formula & space group & case & functional & remark & result \\
\hline
amorphous In17P13Te70 & - & - & ML-r2SCAN+rVV10 & a learned potential made the glass & elastic modulus (E) 22.2 GPa \\
junction between InAs0.1875P0.8125 and In0.6875Ga0.3125As, coherently strained to (001)-oriented InP & - & - & ML-HSE06 + spin-orbit coupling & this method failed a lab check & hole barrier from InAs0.1875P0.8125 into In0.6875Ga0.3125As -0.37 eV \\
non-crystalline silicon boron lanthanum oxynitride (B/(Si+B+La) = 0.07, La/(Si+B+La) = 0.05, N/(N+O) = 0.42) & - & - & ML-DFT (r2SCAN) & a learned potential made the glass & static dielectric constant ε0 6.60 \\
Ba3La3ZnPt2 & I4/mmm & - & ML-DFT (r2SCAN) & - & bulk modulus 26.1 GPa \\
ZnO(000-1) contacted by CaGe & - & - & ML-r2SCAN with HSE06 band edges & this method failed a lab check & ΦBn -0.02 eV \\
amorphous Te53Ta40Ba7 oxide & - & - & ML-r2SCAN+rVV10 & a learned potential made the glass & elastic modulus (E) 58 GPa \\
non-crystalline Li0.39Ta0.34B0.25La0.02O1.45 & - & - & ML-r2SCAN with HSE06's shift & a learned potential made the glass; this method failed a lab check & estimated Tauc band gap 4.96 eV \\
junction between SrSn0.25Ti0.75O3 and KTa0.25Sb0.75O3, coherently strained to (001)-oriented Ba0.5Sr0.5HfO3 & - & - & an ML model of a dielectric-dependent hybrid + spin-orbit coupling & this method failed a lab check & hole barrier from SrSn0.25Ti0.75O3 into KTa0.25Sb0.75O3 0.39 eV \\
Th(PO4)F & C2/m & - & ML-DFT (r2SCAN) & without LO-TO splitting & top zone-centre optical mode 1126 cm^-1 \\
Ru(11-20) contact to ML PtSe2 & - & - & ML-r2SCAN+rVV10 & - & Wad (unrelaxed) 3.88 J/m2 \\
orthorhombic LaTaO4 & - & neutral V_O defect, O-rich chemical potentials & ML-DFT (r2SCAN) & - & E_form 6.49 eV \\
non-crystalline Ga0.6Y0.37Ti0.03O1.515 & - & - & ML-DFT (r2SCAN) & a learned potential made the glass & formation energy -2.81 eV atom⁻¹ \\
Nd4Hf2N5 & C2/m & (111) surface & ML-DFT (r2SCAN) & - & γ_surf 1.33 J/m2 \\
Hf3Ga2Al4 & C2/m & (001) surface & ML-DFT (r2SCAN) & - & γ_surf 1.49 J/m2 \\
Li2YMnN4 & I212121 & - & ML-DFT (r2SCAN) & - & electron effective mass 1.32 mₑ \\
ZnSe0.9375Te0.0625/In0.4375Ga0.5625P on GaAs(001) & - & - & ML-HSE06 + spin-orbit coupling & this method failed a lab check & electron barrier from ZnSe0.9375Te0.0625 into In0.4375Ga0.5625P 0.06 eV \\
Ba2TcO5(OH) & Cm & - & ML-DFT (r2SCAN) & - & effective hole mass 6.6 mₑ \\
junction between KNbO3 and BaZrO3, coherently strained to (001)-oriented SrZrO3 & - & - & an ML model of a dielectric-dependent hybrid + spin-orbit coupling & this method failed a lab check & hole barrier from KNbO3 into BaZrO3 0.60 eV \\
amorphous Sr36Si34Ti30 oxide & - & - & ML-DFT (r2SCAN) & a learned potential made the glass & formation energy -3.17 eV atom⁻¹ \\
Ge3N4 & P63/m & Ga on Ge's site & ML-hybrid DFT (HSE06) & further charges may be stable & acceptor ionization energy (0/−) 0.73 eV \\
Tl(0001)–LaOBr(001) (matlockite type) interface & - & - & ML-r2SCAN+rVV10 with HSE06 band edges & - & ΦBn 1.00 eV \\
bcc Na(100) grown on InSe(0001) [P63/mmc] & - & - & ML-r2SCAN+rVV10 & this method failed a lab check & work of separation 0.67 J/m2 \\
Sr6In3FeO12 & P1 & - & ML-r2SCAN+U & - & effective hole mass 5.9 mₑ \\
HgCdS2 & P3m1 & - & ML-DD-RSH-CAM with spin-orbit coupling & - & estimated band gap 1.50 eV \\